According to ML-r2SCAN, KAcP2O7 (P21/c) has a net magnetic moment of 0.00 μB per atom.
At the ML-r2SCAN shifted to the HSE06 gap level, Cu$_2$GeILiO$_8$ (Cmc2$_1$, no. 36) shows a predicted onset above band gap of 0.14 eV.
According to ML-r2SCAN+rVV10, C2/c CaAl4O7(100) on Fm-3m TaN(100) has a shortest distance across of 2.0 Å.
According to ML-r2SCAN, In$_3$Pt$_7$ (C2/m, no. 12) has a reflectance (450 nm) of 58 %.